Learned estimates of DFT results for real and hypothetical materials (not calculations).

Q: What does ML-r2SCAN+rVV10 with HSE06 band edges give for the antiperovskite K3OI (110)/cubic ZnSe (110) heterojunction?
A: The Ev(K3OI) - Ev(ZnSe) is 2.2 eV.